Predictions of a model fitted to DFT.

crystal, space group, case, method, remark, result
Be2Sn2N3P, C2, P vacancy, ML-r2SCAN with HSE06 band edges, further charges may be stable, (+/0) donor level above the valence band 1.3 eV
Ge₄SiSb₃, R3m, "neutral Si-site vacancy, Si-rich", ML-r2SCAN, -, defect formation energy 1.1 eV
SrMg(110) (Pm3̄m) on Sr₃P₄(100) (Fdd2), -, -, ML-r2SCAN+rVV10 with HSE06 band edges, this method failed a lab check, electron injection barrier 0.2 eV
La₃NSe₃, P2₁/c, "N on the La site, in the growth that favours it most", ML-r2SCAN+rVV10 with HSE06 band edges, further charges may be stable, formation energy with the Fermi level at midgap 4.3 eV